Machine-learning estimates, not calculations

When Im-3m W(110) on C2/m As2Te3(201) is calculated with ML-estimated r2SCAN+rVV10 (remark: this method failed a lab check: work of separation), the work of separation is 2.7 J/m^2.

When V (110)/TiSi-terminated Ti5Si3 (10−11) is calculated with ML-estimated r2SCAN+rVV10 (remark: this method has passed no lab check, and failed one on pairs that react), the work of separation is 3.94 J/m^2.

When Pbam Ru5Si3(110) on Fm-3m ScAs(100) is calculated with ML-estimated r2SCAN+rVV10, the work of separation is 2.92 J/m^2.

We ran ML-estimated r2SCAN+rVV10 on fcc Au (110)/monoclinic Ba2ZnO3 (001) (remark: this method failed a lab check: work of separation) and found that its work of separation is 1.01 J/m^2.

We ran ML-estimated r2SCAN+rVV10 on rock-salt LiI (100)/orthorhombic KNbO3 (100) and found that its work of separation is 0.26 J/m^2.

We ran ML-estimated r2SCAN+rVV10 on γ′-Cu3Al (100)/hexagonal BeO (10-10) (remark: this method failed a lab check: work of separation) and found that its work of separation is 1.11 J/m^2.

We ran ML-estimated r2SCAN+rVV10 on Fm-3m TiN(100) on Fd-3m LiZn(111) and found that its work of separation is 1.25 J/m^2.

When orthorhombic V2B3 (010)/rhombohedral Sb (0001) is calculated with ML-estimated r2SCAN+rVV10, the work of separation is 2.05 J/m^2.

When Ni (001)/Al-terminated Ta2AlC (0001) is calculated with ML-estimated r2SCAN+rVV10 (remark: this method has passed no lab check, and failed one on pairs that react), the work of separation is 4.63 J/m^2.

When RuAl (110)/B-terminated NbB2 (0001) is calculated with ML-estimated r2SCAN+rVV10 (remark: this method has passed no lab check, and failed one on pairs that react), the work of separation is 4.31 J/m^2.

When rhombohedral CaMgC2O6 (10-14)/orthorhombic GeSe (100) is calculated with ML-estimated r2SCAN+rVV10, the work of separation is 0.36 J/m^2.

When tetragonal WB (112)/monoclinic XeF3 (11-1) is calculated with ML-estimated r2SCAN+rVV10 (remark: this method failed a lab check: work of separation), the work of separation is 4.81 J/m^2.

When P-3m1 NiTe2(0001) on Im-3m Ta(100) is calculated with ML-estimated r2SCAN+rVV10, the work of separation is 2.89 J/m^2.

We ran ML-estimated r2SCAN+rVV10 on C2/m TiO(201) on P63/mmc Tl(10-11) and found that its work of separation is 1.36 J/m^2.

We ran ML-estimated r2SCAN+rVV10 on tetragonal Sr3Ti2O7 (001)/rhombohedral NdAlO3 (01-12) and found that its work of separation is 1.36 J/m^2.

When Pnma Ni2Si(100) on Pnma PtSi(011) is calculated with ML-estimated r2SCAN+rVV10, the work of separation is 3.13 J/m^2.

When L10 NbIr (100)/monoclinic Ba2Bi2O5 (10-1) is calculated with ML-estimated r2SCAN+rVV10 (remark: this method failed a lab check: work of separation), the work of separation is 2.39 J/m^2.

We ran ML-estimated r2SCAN+rVV10 on hexagonal Pt2Si3 (0001)/hexagonal Zr5Al3C (10-10) and found that its work of separation is 3.35 J/m^2.

When antiperovskite Ti3InN (110)/zinc-blende ZnTe (100) is calculated with ML-estimated r2SCAN+rVV10 (remark: this method failed a lab check: work of separation), the work of separation is 2.42 J/m^2.

We ran ML-estimated r2SCAN+rVV10 on α-Pt2Si (112)/cubic AcH2 (111) and found that its work of separation is 2.49 J/m^2.

We ran ML-estimated r2SCAN+rVV10 on cubic LiZn (100)/tetragonal AgYTe2 (001) (remark: this method failed a lab check: work of separation) and found that its work of separation is 0.74 J/m^2.

We ran ML-estimated r2SCAN+rVV10 on CaCu5-type YCo5 (10-10)/orthorhombic Pt2Ge3 (100) and found that its work of separation is 3.72 J/m^2.

When P-3m1 SrZn2P2(0001) on Pnma BaH2(001) is calculated with ML-estimated r2SCAN+rVV10, the work of separation is 1.45 J/m^2.

When tetragonal AcOCl (001)/tetragonal ZnF2 (100) is calculated with ML-estimated r2SCAN+rVV10, the work of separation is 0.91 J/m^2.